Approximate values: calculated results with some random noise added.

This section concerns C incorporated on the O sublattice in α-Al2O3, whose (+3/+2) defect level above the top of the valence band in approximate HSE06 is about 1.90 eV.
This section concerns a Si–Si defect pair (Si_Al–Si_Al) in wurtzite AlN (remark: at or just beyond a band edge in HSE06), whose (0/−2) defect level above the top of the valence band in approximate HSE06 is 5.0 eV.
Evaluating the (−1/−2) defect level above the top of the valence band for an Y–Y defect pair (Y_Hf–Y_Hf) in m-HfO2 with approximate HSE06 gives about 0.46 eV.
For a Hf vacancy in orthorhombic HfO2 (Pca2_1) (remark: v_Hf(-4) may not be converged; v_Hf can rearrange into a lower defect), we find the approximate PBE0 (−2/−4) defect level above the top of the valence band to be 2.39 eV.
